Estimates, from a fitted model

# ML-estimated fundamental band gap [eV]; ML-estimated volume per atom [Å³]; ML-estimated Debye temperature θ_D [K]; ML-estimated formation enthalpy [eV/atom]; ML-estimated highest phonon frequency [cm^-1]
Al2Cu2S3Se is 3.22 19.19 346 -0.95 444
N0.95O0.05Ge is 2.58 13.90 466 -0.20 802
LaSe₁.₈₄S₀.₁₆ is 1.23 25.8 256 -1.94 257
As₂MgSn is 1.11 27.1 265 -0.37 300
EuY2Er2VO10 is 2.70 13.43 419 -3.65 792
Rb2MnZr3Se8 is 1.21 28.9 177 -1.45 274
potassium dysprosium copper selenide (KDyCuSe₃) is 1.48 25.2 201 -1.42 208
InSr₂PO₆ is 4.60 12.27 493 -2.87 973
Bi₂Ga₄Te₃Se₆ is 1.06 28.2 185 -0.51 260
Pr₃Ge₂S₈Cl is 2.63 23.5 268 -1.61 437
Sb3Te2Br6Cl is 2.02 33.2 130 -0.54 250
LiMgSb0.2P0.8 is 1.75 19.21 493 -0.84 367
vanadium gallium oxide (VGaO₄) (space group Cmcm) is 3.18 11.59 533 -2.29 987
CsTaO3 is 3.86 17.42 264 -2.87 640
lutetium manganese ruthenium oxide (LuMn₀.₇₅Ru₀.₂₅O₃) is 1.02 11.75 401 -2.86 687
Sr2CeIn5Al2S14 is 2.23 23.5 256 -1.35 456